Neural-network predictions for real and hypothetical materials

hexagonal Sr3MgIr2O9 (space group P63/mmc) by ML-r2SCAN+U => phonon free energy Fph(298 K) 24 meV/atom